Machine-learning estimates, not calculations

P42/mnm ZnF2(110) on Pnma Ca3SiO(100) was studied in surrogate r2SCAN+rVV10, where its separation work equals 1.74 J/m^2.
Within surrogate r2SCAN+rVV10, I-42d CuAlSe2(110) on Pm-3m PbTiO3(110) is found to have a separation work of 1.63 J/m^2.